crystal, method, n-type barrier height [eV]
NiAl(110) on LaGaO3(010) (orthorhombic perovskite structure), ML-r2SCAN+rVV10 with HSE06 band edges, 2.40